Compound & Symmetry & Theory & Pugh's ductility index (B/G) \\
\hline
P1 Pd1 Y1 & P6$_3$/mmc, no. 194 & ML-DFT (r2SCAN) & 2.4 \\
Ge3 Rh4 Sn1 Y2 & P$\bar{4}$m2, no. 115 & ML-DFT (r2SCAN) & 3.5 \\
C$_{12}$H$_{13}$CdCl$_2$N$_5$ & P$\bar{1}$, no. 2 & ML-r2SCAN+rVV10 & 2.5 \\
Nb7 O24 Re18 Sr24 Y3 & P4mm, no. 99 & ML-DFT (r2SCAN) & 1.8 \\
Cl3 In1 Ta1 & R$\bar{3}$, no. 148 & ML-DFT (r2SCAN) & 2.4 \\
BaAl4WS11 & Pc & ML-r2SCAN+rVV10 & 1.8 \\
Ca4MgGa & P4/mmm & ML-DFT (r2SCAN) & 1.5 \\
Ga2 Ge6 Pt1 & Fm$\bar{3}$m, no. 225 & ML-DFT (r2SCAN) & 2.4 \\
Ba1 Bi2 Pd2 Zr1 & P$\bar{3}$m1, no. 164 & ML-r2SCAN+rVV10 & 3.1 \\
BaSr2Ag4 & Immm & ML-DFT (r2SCAN) & 2.1 \\
La2 N1 Pd3 Pt3 & Fm$\bar{3}$m, no. 225 & ML-DFT (r2SCAN) & 4.0 \\
Ba1 O6 P1 Sb1 & P312, no. 149 & ML-DFT (r2SCAN) & 2.2 \\